Estimates for ideal, clean interfaces

Pm-3m TbMg(110) on I41md NbP(103) / estimated r2SCAN+rVV10 / work of separation W$_{sep}$ 2.57 J m-2
MoC(10$\bar{1}$0)/Ag(111) / estimated r2SCAN+rVV10 / work of separation W$_{sep}$ 2.49 J m-2
YPt$_{3}$(110)/ScB$_{2}$(11$\bar{2}$0) / estimated r2SCAN+rVV10 / work of separation W$_{sep}$ 4.92 J m-2
Zn(0001)/InBr(010) / estimated r2SCAN+rVV10 (remark: this method failed a lab check: work of separation) / work of separation W$_{sep}$ 0.51 J m-2
WB$_{2}$(0001)/GeAsSe(001) / estimated r2SCAN+rVV10 (remark: this method failed a lab check: work of separation) / work of separation W$_{sep}$ 2.2 J m-2
α-W(100)/ZrSiO$_{4}$(110) / estimated r2SCAN+rVV10 (remark: this method failed a lab check: work of separation) / work of separation W$_{sep}$ 1.88 J m-2
TaRuSb(110)/BiInO$_{3}$(010) / estimated r2SCAN+rVV10 / work of separation W$_{sep}$ 2.61 J m-2
LaPt$_{2}$(110)/CuBSe$_{2}$(101) / estimated r2SCAN+rVV10 (remark: this method failed a lab check: work of separation) / work of separation W$_{sep}$ 1.94 J m-2
LiPb(10$\bar{1}$1)/AlF$_{3}$(01$\bar{1}$2) / estimated r2SCAN+rVV10 (remark: this method failed a lab check: work of separation) / work of separation W$_{sep}$ 0.76 J m-2
Pnma TiSi(110) on P42/nmc HfO2(100) / estimated r2SCAN+rVV10 (remark: this method failed a lab check: work of separation) / work of separation W$_{sep}$ 1.65 J m-2
Pd$_{3}$Sn(100)/β-W(100) / estimated r2SCAN+rVV10 / work of separation W$_{sep}$ 4.84 J m-2
Cr$_{3}$C(001)/TiS$_{3}$(101) / estimated r2SCAN+rVV10 (remark: this method failed a lab check: work of separation) / work of separation W$_{sep}$ 3.93 J m-2
LuMg(100)/HfSiS(001) / estimated r2SCAN+rVV10 / work of separation W$_{sep}$ 1.76 J m-2
HfN(100)/NdZn(100) / estimated r2SCAN+rVV10 / work of separation W$_{sep}$ 2.1 J m-2
Ir(100)/MoSi$_{2}$(001) / estimated r2SCAN+rVV10 / work of separation W$_{sep}$ 5.25 J m-2
InP(100)/KSmS$_{2}$(10$\bar{1}$4) / estimated r2SCAN+rVV10 / work of separation W$_{sep}$ 0.73 J m-2